Q: What does ML-r²SCAN+rVV10 with HSE06 band edges give for a substitutional N impurity at the Te site in monoclinic Sc₂GeTe₄ (C2/m, No. 12) (remark: further charges may be stable)?
A: The acceptor ionization energy (0/-) is 0.0 eV.

Q: What does ML-hybrid DFT (HSE06) give for a substitutional F impurity at the Te site in tetragonal Ga₂TeSe₂ (I4₁md, No. 109) (remark: further charges may be stable)?
A: The acceptor ionization energy (0/-) is 1.4 eV.

Task: estimate the ML-hybrid DFT (HSE06) result for a substitutional Au impurity at the O site in monoclinic RaTi₂HgO₆ (Pm, No. 6) (remark: further charges may be stable).
Answer: acceptor ionization energy (0/-) 2.4 eV

Task: estimate the ML-hybrid DFT (HSE06) result for P vacancy in Ca3Al2P4 (C2/c) (remark: further charges may be stable).
Answer: acceptor ionization energy (0/-) 1.7 eV

Q: What does ML-r²SCAN with HSE06 band edges give for N on O's site in GaAlO3 (C2/m) (remark: further charges may be stable)?
A: The acceptor ionization energy (0/-) is 3.1 eV.

Task: estimate the ML-hybrid DFT (HSE06) result for N on O's site in AlSbO4 (Cmm2) (remark: further charges may be stable).
Answer: acceptor ionization energy (0/-) 2.4 eV

Q: What does ML-r²SCAN+rVV10 with HSE06 band edges give for a substitutional Ga impurity at the As site in orthorhombic Ba₃As₄ (Fdd2, No. 43) (remark: further charges may be stable)?
A: The acceptor ionization energy (0/-) is 0.7 eV.

Task: estimate the ML-hybrid DFT (HSE06) result for interstitial O in ErVO4 (Cmmm) (remark: further charges may be stable; 4f levels left out).
Answer: acceptor ionization energy (0/-) 1.8 eV

Q: What does ML-hybrid DFT (HSE06) give for the Au vacancy in orthorhombic Au₆Ge₄S₉ (Pnnm, No. 58) (remark: further charges may be stable)?
A: The acceptor ionization energy (0/-) is 0.1 eV.

Task: estimate the ML-DD-RSH-CAM result for the O vacancy in rhombohedral Sr₂Pt₃O₈ (R3̄m, No. 166) (remark: further charges may be stable).
Answer: acceptor ionization energy (0/-) 2.0 eV

Task: estimate the ML-PBE0 result for Mg on Al's site in Al2O3 (R-3c) (remark: further charges may be stable).
Answer: acceptor ionization energy (0/-) 1.2 eV

Q: What does ML-r²SCAN with HSE06 band edges give for C on As's site in Ag6As4Se9 (P1) (remark: further charges may be stable)?
A: The acceptor ionization energy (0/-) is 0.1 eV.

Q: What does ML-r²SCAN with HSE06 band edges give for a substitutional Cr impurity at the Ta site in γ-TaON (remark: further charges may be stable)?
A: The acceptor ionization energy (0/-) is 1.4 eV.

Task: estimate the ML-DD-RSH-CAM result for a substitutional Sb impurity at the Se site in monoclinic BaSe₂ (C2/c, No. 15) (remark: further charges may be stable).
Answer: acceptor ionization energy (0/-) 1.5 eV

Q: What does ML-r²SCAN with HSE06 band edges give for the O vacancy in orthorhombic MgZnPt₂O₆ (Cmmm, No. 65) (remark: further charges may be stable)?
A: The acceptor ionization energy (0/-) is 1.7 eV.

Task: estimate the ML-r²SCAN with HSE06 band edges result for a substitutional F impurity at the O site in orthorhombic Sr₂Al₂O₅ (Ima2, No. 46) (remark: further charges may be stable).
Answer: acceptor ionization energy (0/-) 4.4 eV

Task: estimate the ML-r²SCAN with HSE06 band edges result for a substitutional Nb impurity at the Sr site in monoclinic Sr₃B₂S₆ (C2/c, No. 15) (remark: further charges may be stable).
Answer: acceptor ionization energy (0/-) 2.8 eV

Q: What does ML-r²SCAN with HSE06 band edges give for Ge vacancy in Ru3Al2Ge3 (P-1) (remark: further charges may be stable)?
A: The acceptor ionization energy (0/-) is 0.0 eV.

Q: What does ML-r²SCAN with HSE06 band edges give for a substitutional Cl impurity at the O site in schafarzikite-type ZnSb₂O₄ (remark: further charges may be stable)?
A: The acceptor ionization energy (0/-) is 3.3 eV.

Q: What does ML-PBE0 give for a substitutional Na impurity at the Ba site in monoclinic BaCu₂F₈ (P2₁/m, No. 11) (remark: further charges may be stable)?
A: The acceptor ionization energy (0/-) is 1.5 eV.

Task: estimate the ML-r²SCAN with HSE06 band edges result for a Rb-on-F antisite defect in monoclinic Rb₂ScF₅ (C2/m, No. 12) (remark: further charges may be stable).
Answer: acceptor ionization energy (0/-) 8.1 eV

Q: What does ML-r²SCAN with HSE06 band edges give for a substitutional Sb impurity at the Ge site in cubic TiPtGe (F4̄3m, No. 216) (remark: further charges may be stable)?
A: The acceptor ionization energy (0/-) is 1.6 eV.

Task: estimate the ML-r²SCAN with HSE06 band edges result for interstitial Sr in La2SrO4 (Pbam) (remark: further charges may be stable).
Answer: acceptor ionization energy (0/-) 4.6 eV

Q: What does ML-r²SCAN with HSE06 band edges give for a substitutional N impurity at the O site in monoclinic Cs₂K₄Cu₂O₅ (C2/m, No. 12) (remark: further charges may be stable)?
A: The acceptor ionization energy (0/-) is 2.4 eV.